Ta4Ir5Sb5 (space group I-4) was studied in ML-r2SCAN meta-GGA, where its highest LO frequency of the IR-active modes equals 234 cm⁻¹.

Mn2MoGe (space group I4/mmm) was studied in ML-r2SCAN meta-GGA, where its T_ord (mean field) equals 1023 K.